Estimates, from a fitted model

For each compound: ML-estimated band-gap energy [eV]; ML-estimated Debye temperature θ_D [kelvins]
K4SnSe4 is 2.27, 161
Ag3SBr0.7I0.3 is 1.04, 140
Ca2TeO is 3.45, 265
Fd-3m Ni0.7Cu0.3Ga2O4 is 2.86, 514
As4N6O is 2.98, 322
Co0.7Ni0.3TiO3 is 2.20, 572
NaNb2SiSe10 is 1.35, 188
BaTi1.79Se2.95O0.05 is 0.28, 256